Predictions of a model fitted to DFT for real and hypothetical materials (not calculations)

non-crystalline Te₀.₃₃Sb₀.₃₂Se₀.₂₃Ge₀.₁₂ was studied in ML-r²SCAN (remark: a learned potential made the glass), where its low-frequency dielectric constant equals 35.